Machine-learning estimates, not calculations

| compound | symmetry | system | functional | result |
|---|---|---|---|---|
| sinoite (Si₂N₂O) | - | Na–O complex (Naᵢ–Oᵢ) | ML-estimated HSE06 | complex binding energy (Naᵢ⁺ + Oᵢ²⁻ -> (Naᵢ-Oᵢ)⁻, energy released on pairing) 2.37 eV |
| ZrO₂ | P4₂/nmc, No. 137 | Ge diffusing interstitially, tetragonal, q=0 | ML-r2SCAN | migration barrier 1.27 eV |